Machine-learning estimates, not calculations

MgO in Fm-3m, extra Fe atom between lattice sites and substitutional Zn on the Mg site side by side by surrogate HSE06 (remark: shallow levels aren't counted) → ε(-1/-2) referenced to the valence band edge 6.51 eV